Neural-network predictions for real and hypothetical materials (not simulated directly).

With ML-r²SCAN, we obtain for orthorhombic intermetallic Ru$_2$RhPd$_5$ (Pbam) a formation energy of 0.12 eV/atom.